Approximate values from a learned model.

| Crystal | Space group | System | Method | Energy to exchange two nearby atoms [eV] |
|---|---|---|---|---|
| NbW7 | Im-3m | Nb and W on each other's sites, charge: 0 | ML-r2SCAN meta-GGA | 0.00 |